Estimated by a model fitted to DFT

1. rutile TiO2, complex of Sr at a site normally held by Ti and interstitial Be at nearest-neighbour separation: surrogate HSE06 binding energy (positive if they attract) (Sr_Ti(0) + Be_i(+2) → Sr_Ti–Be_i(+2)) 0.19 eV
2. β-Ga2O3, Li_i defect directly beside F substituting for O: ML-predicted HSE06 neutral binding energy -0.39 eV
3. α-Al2O3, nearest-neighbor pair of an Y_Al substitution and Br on the O site: surrogate HSE06 binding energy for E_F pinned at the valence band's top 0.44 eV
4. argutite (GeO2), C on O's site next to F on O's site: surrogate HSE06 binding energy for C_O(0) + F_O(+1) → C_O–F_O(+1) 0.28 eV
5. zinc-blende GaSb (F-43m), C_i-N_i complex: ML-estimated HSE06 stabilization energy of the pair in C_i(0) + N_i(+1) → C_i–N_i(+1) 1.74 eV
6. germanium, complex of Au replacing a Ge atom and N in place of one Ge atom: estimated HSE06 Fermi-level-dependent binding energy at mid-gap 1.3 eV
7. wurtzite GaN, nearest-neighbour pair of La on the Ga sublattice and one F atom in an interstitial position: ML-HSE06 binding energy, neutral complex from neutral partners 0.85 eV
8. rutile SnO2, complex of substitutional Li on the Sn sublattice and substitutional Se on the O sublattice: ML-predicted HSE06 binding energy for all-neutral constituents 3.94 eV
9. 2H-WS2 (P63/mmc), interstitial Ni next to interstitial Ni: ML-predicted HSE06 binding energy (positive if they attract) (Fermi level at the valence band's top) -0.57 eV
10. bixbyite In2O3 (Ia-3), As on In's site next to Si on In's site: ML-predicted HSE06 binding energy (positive if they attract) (Fermi level at the host's own trapped hole's level) 0.19 eV
11. bromellite (BeO), complex of Zn at a Be site and an extra, interstitial Fe atom: ML-estimated HSE06 binding energy at E_F = the valence band's top -1.13 eV
12. 4H-SiC, first-neighbour pair formed by substitutional N on the C site and Te substituting for C: ML-predicted HSE06 energy released by the reaction N_C(+1) + Te_C(0) → N_C–Te_C(+1) 0.39 eV
13. monoclinic ZrO2 (P21/c), Mg on Zr's site next to interstitial Ni: surrogate HSE06 neutral-state association energy 4.42 eV
14. HfO2 (Pca21), Li_Hf-Y_Hf pair: estimated HSE06 reaction energy gain for Li_Hf(0) + Y_Hf(-1) → Li_Hf–Y_Hf(-1) 0.6 eV
15. Hf0.5Zr0.5O2 in hafnia's polar orthorhombic form, with Hf and Zr in alternate (001) planes, La at a site normally held by Zr with Ga at a site normally held by O as its nearest neighbour: surrogate HSE06 pair binding energy at total charge +2 1 eV
16. wurtzite aluminium nitride, Be at an interstitial site paired with vanadium at an interstitial site: ML-estimated HSE06 hybrid DFT pair binding energy for Be_i (q = 0) + vanadium_i (q = 0) ⇌ (Be_i-vanadium_i) (q = 0) (energy released on pairing) 1.05 eV